ML estimates for possibly hypothetical materials (not first-principles results).

In$_{x}$Ga$_{1-x}$As (x = 0.0625)–In$_{x}$Ga$_{1-x}$As (x = 0.5) heterointerface (substrate: InP(001)) | ML-HSE06+SOC (remark: this method failed a lab check) | conduction band offset of the second layer with respect to the first layer: -0.14 eV
GaAs$_{1-x}$Sb$_{x}$ (x = 0.5625)–Al$_{x}$Ga$_{1-x}$As (x = 0.125) heterointerface (substrate: GaAs(110)) | ML-HSE06+SOC (remark: this method failed a lab check) | conduction band offset of the second layer with respect to the first layer: 0.06 eV
In$_{0.75}$Al$_{0.25}$P$_{0.9375}$Sb$_{0.0625}$–Al$_{0.25}$Ga$_{0.75}$P$_{0.0625}$Sb$_{0.9375}$ heterointerface (substrate: GaAs(110)) | ML-HSE06+SOC (remark: this method failed a lab check) | conduction band offset of the second layer with respect to the first layer: -0.04 eV
AlAs0.25Sb0.75/InP0.5Sb0.5 on InAs0.75Sb0.25(001) | ML-HSE06+SOC (remark: this method failed a lab check) | conduction band offset of the second layer with respect to the first layer: -0.70 eV